## MnIr(101)/rhombohedral gallium oxide (101̄1) Schottky contact
ML-r2SCAN+rVV10 with HSE06 band edges results
remark: this method failed a lab check
electron barrier height: 1.13 eV

## Im-3m Nb(110) on Pm-3m BaSnO3(110)
ML-r2SCAN+rVV10 with HSE06 band edges results
remark: this method failed a lab check
electron barrier height: -0.73 eV